Properties predicted by machine learning for possibly hypothetical materials (not first-principles results)

ML-r2SCAN+rVV10 with HSE06 band edges run on cubic IrAs3(110)/cubic K2Te(110) heterostructure, fit 2 finished: barrier height for holes going from IrAs3 to K2Te = 2.10 eV
ML-r2SCAN+rVV10 with HSE06 band edges run on As(01-12)/ML GaTe (remark: this method failed a lab check) finished: Ec − EF at the interface = 0.82 eV